Approximate values from a learned model for materials that may not exist (not calculations):

[ML-r²SCAN+rVV10] RbY7GaS6 (rubidium yttrium gallium sulfide) (I41/amd, no. 141): vibrational free energy (100 K) = 29.6 meV/atom
[ML-r²SCAN+rVV10] MgCd2CuTe4 (magnesium cadmium copper telluride) (I-4, no. 82): vibrational free energy (100 K) = 12.7 meV/atom
[ML-DFT-r2SCAN] Zn25Te20Se3S2 (Pmm2): vibrational free energy (100 K) = 18.2 meV/atom
[ML-r²SCAN+U] Ca3Mn2GeO9 (P-3m1, no. 164): vibrational free energy (100 K) = 66.7 meV/atom
[ML-DFT-r2SCAN] Rb2PO3F (Pnma, no. 62): vibrational free energy (100 K) = 60.4 meV/atom
[ML-DFT-r2SCAN] LiCaVO4 (P-1): vibrational free energy (100 K) = 72.2 meV/atom
[ML-DFT-r2SCAN] Mg3Ni2H (magnesium nickel hydride) (Fd-3m, no. 227): vibrational free energy (100 K) = 57.6 meV/atom
[ML-DFT-r2SCAN] MgZnSnO4 (Imma): vibrational free energy (100 K) = 67.5 meV/atom
[ML-DFT-r2SCAN] Tl2W2O7 (P21/c): vibrational free energy (100 K) = 55.8 meV/atom
[ML-DFT-r2SCAN] Sr6CaSi(BO3)6 (R-3): vibrational free energy (100 K) = 89.6 meV/atom
[ML-r²SCAN+rVV10] Ni5AgBiSe2S4 (R-3m, no. 166): vibrational free energy (100 K) = 31.3 meV/atom
[ML-DFT-r2SCAN] Y4ScAlGa2O12 (C2/c): vibrational free energy (100 K) = 65.6 meV/atom